Output of a DFT surrogate for materials that may not exist:

We ran ML-r2SCAN on MgZn2Se3 (P-3m1) and found that its compression modulus is 72 GPa.
When hafnium germanium oxynitride glass (Ge/(Hf+Ge) = 0.11, N/(N+O) = 0.62) is calculated with ML-r2SCAN+rVV10 (remark: a learned potential made the glass), the ΔE<sub>form</sub> is -2.3 eV per atom.
We ran ML-r2SCAN on Ba6LuAc(BO3)6 (R-3) (temperature: 300) and found that its direction-averaged phonon thermal conductivity of the isotopically pure crystal at 300 K from the Boltzmann transport equation with r2SCAN is 1.1 W/(m·K).
When In<sub>0.61</sub>Zn<sub>0.29</sub>Ga<sub>0.06</sub>Si<sub>0.04</sub>O<sub>1.375</sub> glass is calculated with ML-r2SCAN+rVV10 (remark: a learned potential made the glass), the elastic modulus is 103 GPa.
When NiMgNd<sub>2</sub>O<sub>6</sub> (R-3, #148) is calculated with ML-HSE06, the electronic dielectric constant is 5.4.
When a PdAs<sub>2</sub>/InP(110) Schottky junction is calculated with ML-r2SCAN with HSE06 band edges (remark: this method failed a lab check), the electron injection barrier is 0.5 eV.
We ran ML-r2SCAN on Cu<sub>5</sub>V<sub>3</sub>Rb<sub>4</sub>As<sub>4</sub>P<sub>2</sub> (Fddd, #70) and found that its compression modulus is 36 GPa.
We ran an ML model of a dielectric-dependent hybrid + SOC on the β-Al<sub>1.25</sub>In<sub>0.25</sub>Ga<sub>0.5</sub>O<sub>3</sub>/β-Al<sub>1.5</sub>In<sub>0.25</sub>Ga<sub>0.25</sub>O<sub>3</sub> interface, strained to β-Al<sub>1.25</sub>Ga<sub>0.75</sub>O<sub>3</sub> (−201) (remark: this method failed a lab check) and found that its valence band offset (β-Al<sub>1.25</sub>In<sub>0.25</sub>Ga<sub>0.5</sub>O<sub>3</sub> relative to β-Al<sub>1.5</sub>In<sub>0.25</sub>Ga<sub>0.25</sub>O<sub>3</sub>) is 0.1 eV.
When Zn<sub>2</sub>RuSc<sub>3</sub> (P-3m1, #164) is calculated with ML-r2SCAN, the intrinsic resistivity at 300 K is 27 micro-ohm cm.
We ran ML-r2SCAN on a (100)-oriented surface of GaNi<sub>6</sub>Sc<sub>2</sub> (C2/m, #12) and found that its surface energy is 1.9 J/m².
We ran ML-r2SCAN on Sn<sub>2</sub>Al<sub>3</sub>F<sub>17</sub> (R-3m, #166) and found that its effective mass of a hole (m*<sub>h</sub>) is 12 m_0.
When Bi2ZnSnO6 (Cm) is calculated with ML-HSE06, the estimated VBM–CBM gap is 3.2 eV.
We ran ML-r2SCAN+rVV10 on Ga<sub>0.41</sub>Sb<sub>0.14</sub>Te<sub>0.24</sub>Se<sub>0.21</sub> glass (remark: a learned potential made the glass) and found that its elastic modulus is 39 GPa.
We ran ML-PBEsol on a (0001)-oriented surface of V<sub>3</sub>N<sub>2</sub>H (R-3m, #166) and found that its surface energy is 2.0 J/m².
We ran ML-r2SCAN on silicon boron calcium oxynitride glass (B/(Si+B+Ca) = 0.16, Ca/(Si+B+Ca) = 0.12, N/(N+O) = 0.29) (remark: a learned potential made the glass) and found that its static k value is 6.1.
We ran ML-r2SCAN on amorphous Si96Ti4 oxynitride with 23% N (remark: a learned potential made the glass) and found that its energy of formation per atom is -2.4 eV per atom.
We ran ML-r2SCAN+rVV10 with HSE06 band edges on Pnma Sb2S3(100) on I-4 ZnAl2Te4(100) and found that its valence band offset (Sb<sub>2</sub>S<sub>3</sub> relative to ZnAl<sub>2</sub>Te<sub>4</sub>) is 0.3 eV.
When SnCaO<sub>3</sub> (Imma, #74) is calculated with ML-HSE06, the electronic dielectric constant is 3.7.
When Pd<sub>2</sub>In<sub>3</sub>NbHf<sub>3</sub> (P-62m, #189) is calculated with ML-r2SCAN, the ħω_p is 2.5 eV.
When amorphous Zn40S35W17Sn8 oxide is calculated with ML-r2SCAN with HSE06's shift (remark: a learned potential made the glass; this method failed a lab check), the estimated Tauc bandgap E<sub>g</sub> is 4.5 eV.
When Nb<sub>4</sub>Ti<sub>10</sub>Ta<sub>6</sub>Sb<sub>5</sub>O<sub>10</sub> (P6<sub>3</sub>/mmc, #194) is calculated with ML-r2SCAN, the estimated VBM–CBM gap is 0.0 eV.
When As on Se's site in Cu2B2SeS3 (C2) is calculated with ML-HSE06 (remark: further charges may be stable), the (-1/0) CTL above the VBM is 0.7 eV.
We ran ML-DD-RSH-CAM on a vacant Ge site (Va<sub>Ge</sub>) in SrGeF<sub>6</sub> (P4<sub>2</sub>/m, #84) (remark: further charges may be stable) and found that its (0/+1) CTL above the VBM is 4.2 eV.
We ran ML-r2SCAN+U and HSE06 on Rb2MnGeCl6 (P1) and found that its static dielectric constant is 13.
We ran ML-r2SCAN on Sc3TlN (Pm-3m) and found that its compression modulus is 115 GPa.
When the (10-14) surface of Re3Pd (R-3m) is calculated with ML-r2SCAN, the electron work function is 4.7 eV.
When interstitial Ir in SnGe7S8 (I41) is calculated with an ML model of the study of a defect (r2SCAN+rVV10, against HSE06's band edges) (remark: further charges may be stable), the ΔH<sub>f</sub> of the defect at E<sub>F</sub> = E<sub>VBM</sub> + E<sub>g</sub>/2 in its most favorable growth limit is 2.9 eV.
When amorphous W71Al18Ti11 is calculated with ML-r2SCAN (remark: a learned potential made the glass; the modulus is about 15% above a fully relaxed glass's), the elastic modulus is 197 GPa.
We ran ML-r2SCAN on the Mo<sub>3</sub>Mn/amorphous SiO<sub>2</sub> interface (remark: a learned potential made the glass; this method failed a lab check) and found that its effective work function (EWF) is 4.0 eV.
When a (110)-oriented surface of Mg<sub>2</sub>YO<sub>4</sub> (C2/c, #15) (from the bulk band edges) is calculated with ML-r2SCAN, the ionisation energy is 5.3 eV.
When the (013) surface of Fe5GaGe2 (P2/c) is calculated with an ML model of the study of adsorption in HSE06+D4 (starting from r2SCAN's structures), the HSE06-D4 adsorption energy of OH is -0.6 eV.
When Bi<sub>5</sub>Cl (P6<sub>3</sub>/mmc, #194) is calculated with ML-r2SCAN, the formation energy is -0.2 eV per atom.